Estimated by a model fitted to DFT

Pd$_4$S(110)/Ru(10$\bar{1}$0) by surrogate r2SCAN+rVV10 => separation work 4.03 J/m²
Pm-3m Ca3PN(100) on I-42m Ag2BaGeS4(001) by surrogate r2SCAN+rVV10 => separation work 0.84 J/m²
NbRuSb(110)/ZnTe(100) by surrogate r2SCAN+rVV10 => separation work 1.27 J/m²
Fm-3m Co2FeSi(110) on Pnma Cr3C2(100) by surrogate r2SCAN+rVV10 => separation work 4.93 J/m²
Ti$_3$AlN(110)/SrF$_2$(110) by surrogate r2SCAN+rVV10 (remark: this method failed a lab check: work of separation) => separation work 1.65 J/m²
P6/mmm NbAu2(10-11) on I4/mmm Pa(110) by surrogate r2SCAN+rVV10 => separation work 3.74 J/m²
ZnGeAs$_2$(101)/BaSnO$_3$(110) by surrogate r2SCAN+rVV10 => separation work 0.9 J/m²
Al$_2$O$_3$(0001) (corundum structure) covered by Tl(0001) by surrogate r2SCAN+rVV10 (remark: this method failed a lab check: a work of adhesion's change between two substrates) => ideal work of separation (W$_{sep}$) 0.64 J/m²
YB$_4$(110)/MgB$_2$(0001) by surrogate r2SCAN+rVV10 => separation work 3.74 J/m²
Ta-ended TaN(0001) (ε-TaN structure) covered by TiAl(101) by surrogate r2SCAN+rVV10 (remark: this method has passed no lab check, and failed one on pairs that react) => ideal work of separation (W$_{sep}$) 4.94 J/m²
NaCl(110)/GaAs(110) by surrogate r2SCAN+rVV10 => separation work 0.65 J/m²
BiOBr(001)/hexagonal MoS$_2$(0001) by surrogate r2SCAN+rVV10 => separation work 0.26 J/m²
Ge(110)/Ba$_3$As$_2$O$_8$(0001) by surrogate r2SCAN+rVV10 => separation work 0.28 J/m²
LaZn$_5$(11$\bar{2}$1)/SrPd$_5$(11$\bar{2}$1) by surrogate r2SCAN+rVV10 => separation work 3.78 J/m²
Sn-ended SrSnO$_3$(010) (orthorhombic perovskite type) covered by Al(001) by surrogate r2SCAN+rVV10 (remark: this method failed a lab check: a work of adhesion's change between two substrates) => ideal work of separation (W$_{sep}$) 2.3 J/m²
Ti(10$\bar{1}$1)/PrMg(100) by surrogate r2SCAN+rVV10 => separation work 2.58 J/m²
Pm-3m SrMg(111) on Pnma Cs2S(001) by surrogate r2SCAN+rVV10 (remark: this method failed a lab check: work of separation) => separation work 0.54 J/m²
Cmcm ZrSi2(001) on I4/mmm Mn2Au(001) by surrogate r2SCAN+rVV10 => separation work 2.8 J/m²
CuS$_2$(100)/Cr(100) by surrogate r2SCAN+rVV10 => separation work 4.35 J/m²
Ti-ended CaTiO$_3$(010) (orthorhombic perovskite type) covered by Na(110) by surrogate r2SCAN+rVV10 (remark: this method failed a lab check: a work of adhesion's change between two substrates) => ideal work of separation (W$_{sep}$) 1.16 J/m²
CoPt(001)/CuGaTe$_2$(103) by surrogate r2SCAN+rVV10 (remark: this method failed a lab check: work of separation) => separation work 2.59 J/m²
Os(0001)/V$_3$Si(110) by surrogate r2SCAN+rVV10 => separation work 5.7 J/m²
Y$_2$BiO$_2$(101)/WSi$_2$(110) by surrogate r2SCAN+rVV10 => separation work 1.4 J/m²
SrMoO$_4$(112) (scheelite type) covered by V(110) by surrogate r2SCAN+rVV10 (remark: this method failed a lab check: a work of adhesion's change between two substrates) => ideal work of separation (W$_{sep}$) 2.24 J/m²
AlN(10$\bar{1}$0) (wurtzite type) covered by CuPd(110) by surrogate r2SCAN+rVV10 (remark: this method failed its lab check) => ideal work of separation (W$_{sep}$) 2.47 J/m²
BaAg$_5$(0001)/TiN(100) by surrogate r2SCAN+rVV10 => separation work 1.23 J/m²
NbRu(111)/TiGe$_2$(111) by surrogate r2SCAN+rVV10 => separation work 4.03 J/m²
TiGe$_2$(010)/LiZn(111) by surrogate r2SCAN+rVV10 => separation work 1.59 J/m²
TaSb$_2$(20$\bar{1}$)/rhombohedral GeTe(11$\bar{2}$0) by surrogate r2SCAN+rVV10 (remark: this method failed a lab check: work of separation) => separation work 0.57 J/m²
Pnma TiB(001) on P6222 TaGe2(0001) by surrogate r2SCAN+rVV10 => separation work 3.59 J/m²
Lu(10$\bar{1}$1)/hexagonal MoTe$_2$(0001) by surrogate r2SCAN+rVV10 (remark: this method failed a lab check: work of separation) => separation work 1.72 J/m²
ZrB$_{12}$(100)/NiSi(001) by surrogate r2SCAN+rVV10 => separation work 3.29 J/m²